Surrogate-model predictions

SrMg(111) [Pm-3m] covered by Pd(111) [Fm-3m] was studied in estimated r2SCAN+rVV10, where its W_sep equals 3.32 J m-2.

Within estimated r2SCAN+rVV10, an Ag(001) coating on RhSi(110) (FeSi type) (remark: this method has passed no lab check, and failed one on pairs that react) is found to have a W_sep of 2.14 J m-2.